compound; symmetry; method; stiffness matrix element C11 [GPa]
LiZnAs; F-43m; ML-r2SCAN+rVV10; 124
V5Ga4; I4/m, No. 87; ML-r²SCAN; 181
CuAu5; P4/mmm, No. 123; ML-r²SCAN; 181
Tl6RhCl10; P-1; ML-r2SCAN+rVV10; 30
hafnium pentatelluride; Cmc21, No. 36; ML-r²SCAN; 62
Sr2MnNbO6; C2/c, No. 15; ML-r2SCAN+U; 267
NiV2O4(SO3)2; P-1; ML-r2SCAN+U; 176
Ag2BaTi2S6; P-31m, No. 162; ML-r²SCAN; 117
Hf6Be2B9Ru; Pm, No. 6; ML-r²SCAN; 500
SrCoRuB2; Cmmm, No. 65; ML-r²SCAN; 261
Ca10Mg2Sc3Ag2Au3; R3, No. 146; ML-r²SCAN; 55
MoNi14Al; I4mm, No. 107; ML-r²SCAN; 346
Ra4TaNb3Se12; Pnma, No. 62; ML-r2SCAN+rVV10; 83
Ti2FeCo2IrBi2; P-4m2, No. 115; ML-r²SCAN; 213
Ta5N6; C2/m, No. 12; ML-r²SCAN; 565
FeNiGe2; Cm; ML-r²SCAN; 213